Within ML-r²SCAN+rVV10 with HSE06 band edges, an orthorhombic magnesium silicon nitride (010)/trigonal BaMg2As2(0001) heterostructure is found to have a valence-band offset (MgSiN2 minus BaMg2As2) of -1.66 eV.
a tetragonal zinc silicon arsenide (100)/orthorhombic zirconia(100) heterostructure was studied in ML-r²SCAN+rVV10 with HSE06 band edges, where its valence-band offset (ZnSiAs2 minus ZrO2) equals 3.74 eV.
a tetragonal AlInP2(100) [zincblende (110)]/cubic strontium zirconate (100) heterostructure was studied in ML-r²SCAN+rVV10 with HSE06 band edges, where its valence-band offset (AlInP2 minus SrZrO3) equals 2.21 eV.
F-43m SiGe(110) on P-4m2 AlInP2(100) [zincblende (110)] was studied in ML-r²SCAN+rVV10 with HSE06 band edges, where its valence-band offset (SiGe minus AlInP2) equals 1.03 eV.
Fm-3m LiF(100) on Fm-3m BaF2(111) was studied in ML-r²SCAN+rVV10 with HSE06 band edges, where its valence-band offset (LiF minus BaF2) equals -0.19 eV.
a cubic ruthenium ditelluride (110)/cubic silicon(110) heterostructure, lattice match 3 was studied in ML-r²SCAN+rVV10 with HSE06 band edges, where its valence-band offset (RuTe2 minus Si) equals -0.70 eV.
P2/c ZnWO4(110) on I4/mmm Sr4As2O(001), fit 2 was studied in ML-r²SCAN+rVV10 with HSE06 band edges, where its valence-band offset (ZnWO4 minus Sr4As2O) equals -3.69 eV.
a cubic zinc sulfide (100)/trigonal hafnium disulfide (0001) heterostructure was studied in ML-r²SCAN+rVV10 with HSE06 band edges, where its valence-band offset (ZnS minus HfS2) equals 1.03 eV.
Within ML-r²SCAN+rVV10 with HSE06 band edges, a cubic argon(100)/cubic gallium arsenide (110) heterostructure, lattice match 3 is found to have a valence-band offset (Ar minus GaAs) of -5.81 eV.
Within ML-r²SCAN+rVV10 with HSE06 band edges, an orthorhombic Bi2TeO5(100)/monoclinic CaGa4O7(20-1) heterostructure is found to have a valence-band offset (Bi2TeO5 minus CaGa4O7) of 0.90 eV.
Within ML-r²SCAN+rVV10 with HSE06 band edges, R-3m Bi2Te3(0001) on P4/nbm BaAl2Te4(100) is found to have a valence-band offset (Bi2Te3 minus BaAl2Te4) of 0.40 eV.
Within ML-r²SCAN+rVV10 with HSE06 band edges, a rhombohedral CuRhO2(10-14)/cubic Cu3VS4(110) heterostructure is found to have a valence-band offset (CuRhO2 minus Cu3VS4) of -0.11 eV.